an ML model of the study of a defect (r2SCAN, against HSE06's band edges) predicts that hydrogen in an interstitial position in rhombohedral ZnSnO3 (R3c) (remark: further charges may be stable) has an E_form (mid-gap Fermi level, growth conditions favoring the defect) of -0.40 eV.
an ML model of the study of a defect (r2SCAN, against HSE06's band edges) gives hydrogen in an interstitial position in triclinic Be3Cd2Ga2Te5S3 (P1) (remark: further charges may be stable) an E_form (mid-gap Fermi level, growth conditions favoring the defect) of 1.76 eV.